Machine-learning estimates for real and hypothetical materials (not calculations).

| crystal | functional | remark | ΔE_f [eV/atom] |
|---|---|---|---|
| amorphous Al–Hf–O–N (19.9 at.% Al, 18.4 at.% Hf, 51.8 at.% O and 9.9 at.% N) | ML-r2SCAN+rVV10 | a learned potential made the glass | -3.13 |
| amorphous Al₂₄.₉Zr₇.₄Y₅Ba₁.₆O₆₁.₂ | ML-r2SCAN+rVV10 | a learned potential made the glass | -3.41 |
| amorphous Al₃₅.₃Na₇.₈O₅₆.₉ | ML-r2SCAN+rVV10 | a learned potential made the glass | -3.10 |
| amorphous In₁₂.₄Ta₁₁.₁Sn₁₀.₁O₆₆.₄ | ML-r2SCAN+rVV10 | a learned potential made the glass | -2.26 |
| amorphous FeCoNbHf (atomic ratio Fe:Co:Nb:Hf = 59:21:13:7) | ML-r²SCAN | a learned potential made the glass | 0.08 |
| amorphous Hf₁₄.₄Mg₁₁.₇Al₁₀.₅Ti₂.₃O₆₁ | ML-r2SCAN+rVV10 | a learned potential made the glass | -3.38 |
| amorphous Ca72Ni28 oxide | ML-r2SCAN+rVV10 | a learned potential made the glass | -2.54 |
| amorphous BiSi (atomic ratio Bi:Si = 67:33) | ML-r²SCAN | a learned potential made the glass | 0.18 |
| amorphous Ge₁₁.₃Hf₈.₄Ta₇.₁Si₅.₅O₆₇.₈ | ML-r2SCAN+rVV10 | a learned potential made the glass | -2.71 |
| amorphous Sb6Se62Te32 | ML-r2SCAN+rVV10 | a learned potential made the glass | 0.07 |
| amorphous Ti₁₉.₆Hf₈.₃Al₆.₅O₆₅.₆ | ML-r2SCAN+rVV10 | a learned potential made the glass | -3.40 |
| amorphous FeNH (atomic ratio Fe:N:H = 34:23:43, mass density 2.353 g cm⁻³) | ML-r2SCAN+rVV10 | a learned potential made the glass | 0.04 |
| amorphous Sb12Si7Se81 | ML-r2SCAN+rVV10 | a learned potential made the glass | -0.08 |
| amorphous Si62Al38 oxynitride with 71% N | ML-r2SCAN+rVV10 | a learned potential made the glass | -1.67 |
| amorphous WNbB (atomic ratio W:Nb:B = 48:40:12) | ML-r²SCAN | a learned potential made the glass | 0.18 |
| amorphous Hf₁₄.₇Si₉.₇Zr₉O₆₆.₇ | ML-r2SCAN+rVV10 | a learned potential made the glass | -3.46 |
| amorphous Si89B8Mg3 oxide | ML-r2SCAN+rVV10 | a learned potential made the glass | -2.94 |
| amorphous Al₂₇.₇Nb₈.₈O₆₃.₅ | ML-r2SCAN+rVV10 | a learned potential made the glass | -3.12 |
| amorphous Ge–O–N (37.7 at.% Ge, 36.1 at.% O and 26.2 at.% N) | ML-r2SCAN+rVV10 | a learned potential made the glass | -1.04 |
| amorphous Hf95Mo5 oxynitride with 38% N | ML-r2SCAN+rVV10 | a learned potential made the glass | -2.87 |
| amorphous MgB (atomic ratio Mg:B = 57:43) | ML-r²SCAN | a learned potential made the glass | -0.01 |
| amorphous Nb₉.₅Ti₈.₂Ta₇.₃Bi₆.₆O₆₈.₄ | ML-r2SCAN+rVV10 | a learned potential made the glass | -2.77 |
| amorphous CoHfB (atomic ratio Co:Hf:B = 66:9:25) | ML-r²SCAN | a learned potential made the glass | -0.10 |
| amorphous Ni68Co29P3 | ML-r²SCAN | a learned potential made the glass | 0.06 |
| amorphous Al₁₉Ta₁₅O₆₆ | ML-r2SCAN+rVV10 | a learned potential made the glass | -3.11 |
| amorphous Zr₁₉.₅Zn₁₆.₉W₁.₉O₆₁.₇ | ML-r2SCAN+rVV10 | a learned potential made the glass | -2.85 |
| amorphous FeWNiB (atomic ratio Fe:W:Ni:B = 72:10:8:10) | ML-r²SCAN | a learned potential made the glass | 0.15 |
| amorphous Bi₁₇.₆Al₁₂.₃Hf₈.₄O₆₁.₇ | ML-r2SCAN+rVV10 | a learned potential made the glass | -2.50 |
| amorphous Hf₂₉.₁Y₃.₄La₁.₇O₆₅.₈ | ML-r2SCAN+rVV10 | a learned potential made the glass | -3.76 |
| amorphous Zn₂₁.₆Ga₁₆Sn₅.₆O₅₆.₈ | ML-r2SCAN+rVV10 | a learned potential made the glass | -1.77 |
| amorphous B46Ba38Si16 oxynitride with 35% N | ML-r2SCAN+rVV10 | a learned potential made the glass | -2.30 |
| amorphous Al₁₁.₄Sn₁₀.₆In₁₀.₆Ga₅.₃O₆₂.₁ | ML-r2SCAN+rVV10 | a learned potential made the glass | -2.20 |